ML estimates for materials that may not exist (not first-principles results):

formula; space group; functional; result
Sr2Ag2O3; Cc; ML-DFT-r2SCAN; electronic permittivity by r2SCAN 4.64
Cu₃Al₂Si₃O₁₂; Cc; ML-DFT-HSE06; electronic permittivity 3.03
HeCs₄AgP₂Au; C2/c; ML-DFT-r2SCAN; electronic permittivity by r2SCAN 6.03
CsIn(HPO₄)₂; P2₁/c; ML-r2SCANh; electronic permittivity 2.54
Mg2Zr3O8; P63mc; ML-DFT-r2SCAN; electronic permittivity 3.85
MnZn₇In₁₆Se₂₄ (manganese zinc indium selenide); P3m1; ML-DFT-r2SCAN; electronic permittivity 7.30
ordered K₀.₇₅Na₀.₂₅TcO₄; Pmm2; ML-DFT-r2SCAN; electronic permittivity 2.70
K₂ZrScBiO₇; P2₁/c; ML-r2SCANh; electronic permittivity 4.12
ZnDy₂O₄ (zinc dysprosium oxide); Pnma; ML-DFT-HSE06; electronic permittivity 3.53
Mn₂Ag₉Bi₃O₁₁ (manganese silver bismuth oxide); Pnma; ML-HSE06, on the structure from r2SCAN+U; electronic permittivity 5.84
Li3Nb3OS2F12; C2; ML-DFT-r2SCAN; electronic permittivity by r2SCAN 2.64
CeB₂O₄F; P1̄; ML-DFT-HSE06; electronic permittivity 2.91
Mg₇NiAg₈Te₈Cl₈; P4/nmm; ML-DFT-r2SCAN; electronic permittivity 7.11
AlInAg27B3S20; P-1; ML-DFT-r2SCAN; electronic permittivity 8.5
PbSiS₃; R3̄c; ML-DFT-HSE06; electronic permittivity 6.54
AgAuAl2S4; I-4; ML-r2SCAN and r2SCAN+rVV10; electronic permittivity 5.99
trirutile nickel antimonate; -; ML-DFT-HSE06; electronic permittivity 4.06
NaAl(VO₄)(OH); P1̄; ML-DFT-r2SCAN; electronic permittivity 3.34
TeMoO₆; Amm2; ML-DFT-HSE06; electronic permittivity 4.47
Bi₂ZnO₄ (bismuth zinc oxide); C2/c; ML-DFT-r2SCAN; electronic permittivity 5.23
Y2TiO7; C2/m; ML-DFT-r2SCAN; electronic permittivity 4.14
CaTe₃O₁₀; P2₁/c; ML-DFT-r2SCAN; electronic permittivity by r2SCAN 3.88
AgAlMo₂O₈ (silver aluminum molybdenum oxide); P2/c; ML-DFT-HSE06; electronic permittivity 4.50
Y₁₁Ga₂₀SbO₄₈; F222; ML-DFT-HSE06; electronic permittivity 3.86
lanthanum oxide; Ia3̄; ML-DFT-PBEsol; electronic permittivity 4.40
BeGeN₂; Pna2₁; ML-DFT-r2SCAN; electronic permittivity 4.92
cadmium diphosphide; P2₁/c; ML-DFT-HSE06; electronic permittivity 8.4
ordered Hg₀.₅Zn₀.₅S; Cm; ML-DFT-HSE06; electronic permittivity 6.33
strontium magnesium fluoride; Cmc2₁; ML-DFT-HSE06; electronic permittivity 2.05
GaSiAsSe; P-1; ML-HSE06+D3; electronic permittivity 7.81
ordered Hg₀.₄Zn₀.₆Te; I4̄2d; ML-DFT-HSE06; electronic permittivity 8.8
Rb₂K₄CdP₂Te; P4/mmm; ML-DFT-r2SCAN; electronic permittivity by r2SCAN 4.40